Surrogate-model predictions

We ran ML-predicted r2SCAN+rVV10 on Rh₂O₃ (010) deposited on CaMg₂Sb₂ (10-11) and found that its work of separation is 1.8 J/m².

When Aea2 Si2CN4(100) on Fm-3m Tl2PtCl6(100) is calculated with ML-predicted r2SCAN+rVV10, the work of separation is 0.4 J/m².

We ran ML-predicted r2SCAN+rVV10 on triclinic HfZrO₄ (001) [baddeleyite (001)] deposited on MgTi₂O₅ (110) and found that its work of separation is 1.5 J/m².

We ran ML-predicted r2SCAN+rVV10 on Ir₃Ge₇ (110) deposited on tetragonal BaTiO₃ (210) (remark: this method failed a lab check: work of separation) and found that its work of separation is 1.2 J/m².

When Sc₂Te₃ (001) deposited on Cu₂S (101) is calculated with ML-predicted r2SCAN+rVV10, the work of separation is 0.6 J/m².

When TiSi₂ (001) (Fddd) deposited on PdSe₂ (001) is calculated with ML-predicted r2SCAN+rVV10 (remark: this method failed a lab check: work of separation), the work of separation is 1.6 J/m².

We ran ML-predicted r2SCAN+rVV10 on Fm-3m LaS(100) on Pbcm PbO(100) (remark: this method failed a lab check: work of separation) and found that its work of separation is 0.5 J/m².

When Im-3m Li(110) on Fm-3m Pb(100) is calculated with ML-predicted r2SCAN+rVV10, the work of separation is 1.2 J/m².